Ga<sub>0.4375</sub>In<sub>0.5625</sub>As/AlSb<sub>0.875</sub>As<sub>0.125</sub>, pseudomorphic on InP(001) was studied in ML-HSE06 + SOC (remark: this method failed a lab check), where its VBM of In<sub>0.5625</sub>Ga<sub>0.4375</sub>As relative to AlAs<sub>0.125</sub>Sb<sub>0.875</sub> equals -0.34 eV.
Ga<sub>0.1875</sub>In<sub>0.8125</sub>As/AlSb<sub>0.5625</sub>As<sub>0.4375</sub>, pseudomorphic on In<sub>0.25</sub>Al<sub>0.75</sub>As(001) was studied in ML-HSE06 + SOC (remark: this method failed a lab check), where its VBM of In<sub>0.8125</sub>Ga<sub>0.1875</sub>As relative to AlAs<sub>0.4375</sub>Sb<sub>0.5625</sub> equals 0.00 eV.
Within ML-HSE06 + SOC, Ga<sub>0.0625</sub>In<sub>0.9375</sub>As/Al<sub>0.5</sub>In<sub>0.5</sub>As, pseudomorphic on In<sub>0.5</sub>Ga<sub>0.5</sub>As(001) (remark: this method failed a lab check) is found to have a VBM of In<sub>0.9375</sub>Ga<sub>0.0625</sub>As relative to In<sub>0.5</sub>Al<sub>0.5</sub>As of 0.41 eV.
Within ML-HSE06 + SOC, MgTe/Hg<sub>0.375</sub>Cd<sub>0.625</sub>S<sub>0.25</sub>Te<sub>0.75</sub>, pseudomorphic on ZnTe(001) (remark: this method failed a lab check) is found to have a VBM of MgTe relative to Hg<sub>0.375</sub>Cd<sub>0.625</sub>S<sub>0.25</sub>Te<sub>0.75</sub> of -0.68 eV.
Ga<sub>0.4375</sub>In<sub>0.5625</sub>P/Al<sub>0.9375</sub>Ga<sub>0.0625</sub>As<sub>0.625</sub>P<sub>0.375</sub>, pseudomorphic on GaAs(110) was studied in ML-HSE06 + SOC (remark: this method failed a lab check), where its VBM of In<sub>0.5625</sub>Ga<sub>0.4375</sub>P relative to Al<sub>0.9375</sub>Ga<sub>0.0625</sub>As<sub>0.625</sub>P<sub>0.375</sub> equals 0.21 eV.
Cd<sub>0.5</sub>Hg<sub>0.5</sub>Te/Al<sub>0.125</sub>In<sub>0.875</sub>Sb, pseudomorphic on In<sub>0.8125</sub>Al<sub>0.1875</sub>Sb(001) was studied in ML-HSE06 + SOC (remark: this method failed a lab check), where its VBM of Hg<sub>0.5</sub>Cd<sub>0.5</sub>Te relative to In<sub>0.875</sub>Al<sub>0.125</sub>Sb equals -0.30 eV.
In0.0625Al0.3125Ga0.625N/Al0.25Ga0.75N on GaN(10−10) was studied in ML-HSE06 + SOC (remark: this method failed a lab check), where its VBM of In<sub>0.0625</sub>Al<sub>0.3125</sub>Ga<sub>0.625</sub>N relative to Al<sub>0.25</sub>Ga<sub>0.75</sub>N equals 0.00 eV.
Within ML-HSE06 + SOC, In0.25Al0.1875Ga0.5625As/Al0.625Ga0.375As0.5Sb0.5 on GaP(001) (remark: this method failed a lab check) is found to have a VBM of In<sub>0.25</sub>Al<sub>0.1875</sub>Ga<sub>0.5625</sub>As relative to Al<sub>0.625</sub>Ga<sub>0.375</sub>As<sub>0.5</sub>Sb<sub>0.5</sub> of -0.42 eV.
Cd<sub>0.5</sub>Zn<sub>0.5</sub>Se/Al<sub>0.4375</sub>Ga<sub>0.5625</sub>P<sub>0.5625</sub>Sb<sub>0.4375</sub>, pseudomorphic on InP(001) was studied in ML-HSE06 + SOC (remark: this method failed a lab check), where its VBM of Zn<sub>0.5</sub>Cd<sub>0.5</sub>Se relative to Al<sub>0.4375</sub>Ga<sub>0.5625</sub>P<sub>0.5625</sub>Sb<sub>0.4375</sub> equals -1.01 eV.
GaP0.375Sb0.625/CdS on In0.75Al0.25P(001) was studied in ML-HSE06 + SOC (remark: this method failed a lab check), where its VBM of GaP<sub>0.375</sub>Sb<sub>0.625</sub> relative to CdS equals 1.82 eV.
Si0.875Ge0.125/Si0.1875Ge0.8125 on Si0.5Ge0.5(001) was studied in ML-HSE06 + SOC (remark: this method failed a lab check), where its VBM of Si<sub>0.875</sub>Ge<sub>0.125</sub> relative to Si<sub>0.1875</sub>Ge<sub>0.8125</sub> equals -0.53 eV.
Within ML-HSE06 + SOC, Al<sub>0.5</sub>In<sub>0.5</sub>As/AlSb<sub>0.4375</sub>As<sub>0.5625</sub>, pseudomorphic on GaSb(001) (remark: this method failed a lab check) is found to have a VBM of In<sub>0.5</sub>Al<sub>0.5</sub>As relative to AlAs<sub>0.5625</sub>Sb<sub>0.4375</sub> of -0.13 eV.
Ge<sub>0.5625</sub>Si<sub>0.4375</sub>/Ge<sub>0.84375</sub>Si<sub>0.15625</sub>, pseudomorphic on InP(001) was studied in ML-HSE06 + SOC (remark: this method failed a lab check), where its VBM of Si<sub>0.4375</sub>Ge<sub>0.5625</sub> relative to Si<sub>0.15625</sub>Ge<sub>0.84375</sub> equals -0.16 eV.
Within ML-HSE06 + SOC, CdTe<sub>0.875</sub>Se<sub>0.125</sub>/CdTe<sub>0.1875</sub>Se<sub>0.8125</sub>, pseudomorphic on Al<sub>0.5625</sub>Ga<sub>0.4375</sub>As(001) (remark: this method failed a lab check) is found to have a VBM of CdSe<sub>0.125</sub>Te<sub>0.875</sub> relative to CdSe<sub>0.8125</sub>Te<sub>0.1875</sub> of 0.70 eV.
Si0.28125Ge0.71875/Ge on GaAs(001) was studied in ML-HSE06 + SOC (remark: this method failed a lab check), where its VBM of Si<sub>0.28125</sub>Ge<sub>0.71875</sub> relative to Ge equals -0.22 eV.
Zn0.25Mg0.75S/In0.0625Al0.9375P on Si0.09375Ge0.90625(001) was studied in ML-HSE06 + SOC (remark: this method failed a lab check), where its VBM of Zn<sub>0.25</sub>Mg<sub>0.75</sub>S relative to In<sub>0.0625</sub>Al<sub>0.9375</sub>P equals -1.52 eV.
Within ML-HSE06 + SOC, Ge/Hg0.0625Zn0.9375S0.5625Te0.4375 on ZnSe(001) (remark: this method failed a lab check) is found to have a VBM of Ge relative to Hg<sub>0.0625</sub>Zn<sub>0.9375</sub>S<sub>0.5625</sub>Te<sub>0.4375</sub> of 0.99 eV.
Within ML-HSE06 + SOC, AlSb<sub>0.3125</sub>As<sub>0.6875</sub>/AlSb<sub>0.1875</sub>As<sub>0.8125</sub>, pseudomorphic on InP(001) (remark: this method failed a lab check) is found to have a VBM of AlAs<sub>0.6875</sub>Sb<sub>0.3125</sub> relative to AlAs<sub>0.8125</sub>Sb<sub>0.1875</sub> of 0.10 eV.
Al0.25Ga0.75As0.625Sb0.375/InAs0.375P0.625 on InP(001) was studied in ML-HSE06 + SOC (remark: this method failed a lab check), where its VBM of Al<sub>0.25</sub>Ga<sub>0.75</sub>As<sub>0.625</sub>Sb<sub>0.375</sub> relative to InAs<sub>0.375</sub>P<sub>0.625</sub> equals 0.44 eV.
CdS/In<sub>0.1875</sub>Ga<sub>0.8125</sub>As<sub>0.125</sub>Sb<sub>0.875</sub>, pseudomorphic on GaAs<sub>0.0625</sub>Sb<sub>0.9375</sub>(001) was studied in ML-HSE06 + SOC (remark: this method failed a lab check), where its VBM of CdS relative to In<sub>0.1875</sub>Ga<sub>0.8125</sub>As<sub>0.125</sub>Sb<sub>0.875</sub> equals -1.80 eV.
In<sub>0.25</sub>Ga<sub>0.75</sub>As<sub>0.0625</sub>Sb<sub>0.9375</sub>/In<sub>0.6875</sub>Ga<sub>0.3125</sub>As<sub>0.5625</sub>P<sub>0.4375</sub>, pseudomorphic on InP(001) was studied in ML-HSE06 + SOC (remark: this method failed a lab check), where its VBM of In<sub>0.25</sub>Ga<sub>0.75</sub>As<sub>0.0625</sub>Sb<sub>0.9375</sub> relative to In<sub>0.6875</sub>Ga<sub>0.3125</sub>As<sub>0.5625</sub>P<sub>0.4375</sub> equals 1.05 eV.
GaP<sub>0.6875</sub>As<sub>0.3125</sub>/Ga<sub>0.0625</sub>Al<sub>0.9375</sub>As, pseudomorphic on GaAs(110) was studied in ML-HSE06 + SOC (remark: this method failed a lab check), where its VBM of GaAs<sub>0.3125</sub>P<sub>0.6875</sub> relative to Al<sub>0.9375</sub>Ga<sub>0.0625</sub>As equals 0.32 eV.
In0.25Ga0.75As0.125Sb0.875/GaAs0.4375Sb0.5625 on InAs(001) was studied in ML-HSE06 + SOC (remark: this method failed a lab check), where its VBM of In<sub>0.25</sub>Ga<sub>0.75</sub>As<sub>0.125</sub>Sb<sub>0.875</sub> relative to GaAs<sub>0.4375</sub>Sb<sub>0.5625</sub> equals 0.11 eV.
Within ML-HSE06 + SOC, In<sub>0.5</sub>Al<sub>0.0625</sub>Ga<sub>0.4375</sub>As/Al<sub>0.25</sub>In<sub>0.75</sub>Sb, pseudomorphic on InP(001) (remark: this method failed a lab check) is found to have a VBM of In<sub>0.5</sub>Al<sub>0.0625</sub>Ga<sub>0.4375</sub>As relative to In<sub>0.75</sub>Al<sub>0.25</sub>Sb of -0.99 eV.